formula, theory, remark, work of separation [J/m²]
monoclinic NbTe₂ (201̄) on top of orthorhombic CaMnO₃ (010), ML-r²SCAN+rVV10, this method failed a lab check, 0.7
Cc Ga2Se3(010) on F-43m GaN(110), ML-r²SCAN+rVV10, this method failed a lab check, 1.1